Machine-learning estimates, not calculations

We ran ML-r²SCAN+rVV10 on I4/mmm Y2BiO2(103) on Pnma Ir3Si4(100) and found that its work of separation is 1.9 J/m².